Estimated by a model fitted to DFT

ML-predicted r2SCAN+rVV10 gives YGe(010)/TaN(10$\bar{1}$1) (P$\bar{6}$2m) a work of separation of 2.58 J/m².
ML-predicted r2SCAN+rVV10 gives Ta(110) deposited on SrMoO$_4$(001) (scheelite structure) (remark: this method failed a lab check: a work of adhesion's change between two substrates) a work of separation of 1.77 J/m².
ML-predicted r2SCAN+rVV10 gives P63/mmc La(0001) on P63/mmc LaSeF(10-12) (remark: this method failed a lab check: work of separation) a work of separation of 1.41 J/m².
ML-predicted r2SCAN+rVV10 predicts that HoHg(110)/Fe(110) has a work of separation of 3 J/m².
ML-predicted r2SCAN+rVV10 predicts that Ti$_3$AlC$_2$(0001)/VIr$_3$(100) has a work of separation of 6.34 J/m².
ML-predicted r2SCAN+rVV10 predicts that AgMg(110) deposited on Ta$_2$C(01$\bar{1}$2) (anti-CdI2 structure) (remark: this method has passed no lab check, and failed one on pairs that react) has a work of separation of 2.41 J/m².
ML-predicted r2SCAN+rVV10 predicts that W(110) deposited on KBr(110) (rock salt structure) (remark: this method failed a lab check: a work of adhesion's change between two substrates) has a work of separation of 0.58 J/m².
ML-predicted r2SCAN+rVV10 gives PtTe(0001)/PtCoO$_2$(01$\bar{1}$2) a work of separation of 0.92 J/m².